Within ML-r2SCAN, MgZr$_2$O$_2$ (I4/mmm, tetragonal) is found to have a predicted band-gap energy of 0.00 eV.

The (111) surface of LuBi3S6 (P2/c) was studied in ML-r2SCAN, where its VBM depth below vacuum equals 5.60 eV.